Estimated by a model fitted to DFT

Calculations on a Cl interstitial defect next to a Mo-for-Ga substitution in β-Ga$_{2}$O$_{3}$ with estimated hybrid DFT (HSE06) yield a binding energy for neutral pair from neutral constituents (isolated defects minus complex) of 0.71 eV.

With ML-hybrid DFT (HSE06), we obtain for a F interstitial defect next to a Ti-for-Zn substitution in ZnGaInO$_{4}$ in P2/m, #10 (ordered alloy) (remark: shallow levels aren't counted) a transition level ε(2+/+) measured from the VBM of 0.16 eV.